{"compound": "β-Al0.75In0.5Ga0.75O3/β-AlIn0.5Ga0.5O3 on β-Al0.5Ga1.5O3(−201)", "method": "an ML model of a dielectric-dependent hybrid + spin-orbit coupling", "remark": "this method failed a lab check", "electron barrier from the first layer into the second [eV]": 0.1}
{"compound": "cubic cesium fluoride (100)/orthorhombic calcium orthogermanate (101) interface", "method": "ML-r2SCAN+rVV10 with HSE06 band edges", "valence offset (film less substrate) [eV]": -1.6}
{"compound": "monoclinic AgAcSeS", "space_group": "No. 8", "method": "ML-r2SCAN", "hole mass [m_e]": 0.7}
{"compound": "junction between In0.3125Ga0.6875As0.4375P0.5625 and GaAsP (P fraction 0.5) on a (001) In0.0625Al0.9375As substrate", "method": "ML-HSE06 + spin-orbit coupling", "remark": "this method failed a lab check", "hole barrier from the first layer into the second [eV]": -0.1}
{"compound": "tetragonal copper tungsten sulfide (001) on a monoclinic tantalum pentoxide (100) substrate", "method": "ML-r2SCAN+rVV10", "remark": "this method failed a lab check", "work of separation [J/m²]": 0.4}
{"compound": "rhombohedral RaNaLa2In2Br11", "space_group": "No. 146", "method": "ML-r2SCAN and r2SCAN+rVV10", "static dielectric constant": 11}
{"compound": "cubic Rb2S (rubidium sulfide)", "space_group": "No. 225", "system": "(331) surface, from the bulk band edges", "method": "ML-r2SCAN+rVV10", "ionization potential [eV]": 3.4}
{"compound": "PdH on AlN(10-10)", "method": "ML-r2SCAN", "interface energy [J/m²]": 1.3}